Machine-learning estimates, not calculations

Task: estimate the surrogate r2SCAN+rVV10 result for RbF(100) [Fm-3m]/ZnAs2(100) [P2_1/c].
Answer: ideal work of separation (W_sep) 0.41 J/m2

Q: What does surrogate r2SCAN+rVV10 give for V(110) [Im-3m]/BaSnO3(100) [Pm-3m] (remark: this method failed a lab check: work of separation)?
A: The ideal work of separation (W_sep) is 4.01 J/m2.

Q: What does surrogate r2SCAN+rVV10 give for FeP2(010) [Pnnm]/AlPO4(0001) [P3_121]?
A: The ideal work of separation (W_sep) is 1.32 J/m2.

Task: estimate the surrogate r2SCAN+rVV10 result for HfSe3(001) [P2_1/m]/SrTiO3(100) [Pm-3m].
Answer: ideal work of separation (W_sep) 0.43 J/m2

Q: What does surrogate r2SCAN+rVV10 give for BN(110) [F-43m]/HfO2(110) [Pca2_1]?
A: The ideal work of separation (W_sep) is 2.58 J/m2.

Task: estimate the surrogate r2SCAN+rVV10 result for Pm-3m Ni3Si(111) on Im-3m Fe(100).
Answer: ideal work of separation (W_sep) 4.21 J/m2

Q: What does surrogate r2SCAN+rVV10 give for Fe(110) [Im-3m]/BaGeO3(001) [P2_12_12_1] (remark: this method failed a lab check: work of separation)?
A: The ideal work of separation (W_sep) is 0.73 J/m2.

Q: What does surrogate r2SCAN+rVV10 give for the W(110)–HfSiO4(101) interface (remark: this method failed a lab check: a work of adhesion's change between two substrates)?
A: The separation work is 1.67 J/m2.

Task: estimate the surrogate r2SCAN+rVV10 result for the Mg(0001)–Ti2N(101) interface (remark: this method has passed no lab check, and failed one on pairs that react).
Answer: separation work 2.07 J/m2

Task: estimate the surrogate r2SCAN+rVV10 result for LaSb(100) [Fm-3m]/BaNb4O6(001) [P4/mmm].
Answer: ideal work of separation (W_sep) 0.93 J/m2

Q: What does surrogate r2SCAN+rVV10 give for Ti6Ge5(010) [Ibam]/Nb3Ge(100) [Pm-3n]?
A: The ideal work of separation (W_sep) is 3.98 J/m2.

Q: What does surrogate r2SCAN+rVV10 give for DyH2(111) [Fm-3m]/LiGa(111) [Fd-3m]?
A: The ideal work of separation (W_sep) is 1.04 J/m2.

Q: What does surrogate r2SCAN+rVV10 give for PbTiO3(210) [P4mm]/Cu2O(110) [Pn-3m]?
A: The ideal work of separation (W_sep) is 1.58 J/m2.

Task: estimate the surrogate r2SCAN+rVV10 result for CoGe2(201) [Cmce]/KLaTe2(11-20) [R-3m] (remark: this method failed a lab check: work of separation).
Answer: ideal work of separation (W_sep) 0.83 J/m2

Task: estimate the surrogate r2SCAN+rVV10 result for Cmcm HfGe2(010) on Fd-3m NdPt2(110).
Answer: ideal work of separation (W_sep) 3.27 J/m2

Q: What does surrogate r2SCAN+rVV10 give for TiGa3(101) [I4/mmm]/K(110) [Im-3m]?
A: The ideal work of separation (W_sep) is 1.12 J/m2.

Q: What does surrogate r2SCAN+rVV10 give for TiW(110) [Fd-3m] [bcc (110)]/LaRu2(110) [Fd-3m]?
A: The ideal work of separation (W_sep) is 4.52 J/m2.

Q: What does surrogate r2SCAN+rVV10 give for CaTiO3(100) [Pnma]/Cs2ZrCl6(110) [Fm-3m]?
A: The ideal work of separation (W_sep) is 0.41 J/m2.

Q: What does surrogate r2SCAN+rVV10 give for the Cd(0001)–Nb2C(01−12) interface (remark: this method has passed no lab check, and failed one on pairs that react)?
A: The separation work is 2.44 J/m2.

Q: What does surrogate r2SCAN+rVV10 give for W(110) [Pm-3n]/TaRu(101) [P4/mmm]?
A: The ideal work of separation (W_sep) is 5.18 J/m2.

Task: estimate the surrogate r2SCAN+rVV10 result for AgScO2(01-12) [R-3m]/KBr(110) [Fm-3m].
Answer: ideal work of separation (W_sep) 0.73 J/m2

Q: What does surrogate r2SCAN+rVV10 give for PdTe(10-10) [P6_3/mmc]/Ba2SnO4(001) [I4/mmm] (remark: this method failed a lab check: work of separation)?
A: The ideal work of separation (W_sep) is 0.52 J/m2.

Task: estimate the surrogate r2SCAN+rVV10 result for the TiAl(101)–Mo5Si3(101) interface (remark: this method has passed no lab check, and failed one on pairs that react).
Answer: separation work 4.04 J/m2

Q: What does surrogate r2SCAN+rVV10 give for Os(0001) on ZrO2(111) (baddeleyite structure) (remark: this method failed a lab check: a work of adhesion's change between two substrates)?
A: The separation work is 1.56 J/m2.

Task: estimate the surrogate r2SCAN+rVV10 result for Pt3Te4(0001) [R-3m]/Ti5Te4(100) [I4/m].
Answer: ideal work of separation (W_sep) 0.29 J/m2

Task: estimate the surrogate r2SCAN+rVV10 result for Nb3Te(100) [Pm-3n]/TbN(100) [Fm-3m] (remark: this method failed a lab check: work of separation).
Answer: ideal work of separation (W_sep) 2.52 J/m2

Q: What does surrogate r2SCAN+rVV10 give for Li(110) [Im-3m]/Si2N2O(110) [Cmc2_1] (remark: this method failed a lab check: work of separation)?
A: The ideal work of separation (W_sep) is 2.38 J/m2.

Task: estimate the surrogate r2SCAN+rVV10 result for LaAlO3(11-20) [R-3c]/Zn2V2O7(021) [C2/m].
Answer: ideal work of separation (W_sep) 1.5 J/m2

Task: estimate the surrogate r2SCAN+rVV10 result for Cmcm CaAg(010) on P63/mmc NiAs(10-11).
Answer: ideal work of separation (W_sep) 2.06 J/m2

Task: estimate the surrogate r2SCAN+rVV10 result for TaAs(001) [I4_1md]/MgF2(110) [P4_2/mnm] (remark: this method failed a lab check: work of separation).
Answer: ideal work of separation (W_sep) 0.82 J/m2

Q: What does surrogate r2SCAN+rVV10 give for TlInSe2(100) [I4/mcm]/SnSe(100) [Pnma]?
A: The ideal work of separation (W_sep) is 0.26 J/m2.

Task: estimate the surrogate r2SCAN+rVV10 result for Pnma BaCeO3(010) on Fm-3m NaCl(100).
Answer: ideal work of separation (W_sep) 0.49 J/m2